ML estimates for known or invented materials.

trigonal Ti2Fe2BaO8 (P-3, trigonal) was studied in ML-r²SCAN, where its estimated E_gap equals 3.21 eV.

tetragonal Au6CuGe (I4/mmm, tetragonal) was studied in ML-r²SCAN, where its formation energy per atom equals 0.06 eV/atom.

orthorhombic SnIn2TeO8 (Cmmm, orthorhombic) was studied in ML-HSE, where its estimated E_gap equals 2.35 eV.

A Se atom occupying a P lattice site (Se_{P}) in orthorhombic HgP2 (Pna21, orthorhombic) (under the most favorable growth conditions for the defect) was studied in ML-r²SCAN with HSE06 band edges (remark: further charges may be stable), where its midgap formation energy equals 1.02 eV.